Estimated by a model fitted to DFT

crystal  system  method  remark  (0/−1) acceptor level above the valence band [eV]
ferroelectric orthorhombic hafnium oxide  vanadium interstitial defect complexed with Cu substituting for Hf  ML-estimated HSE06 hybrid DFT  shallow levels aren't counted  3.3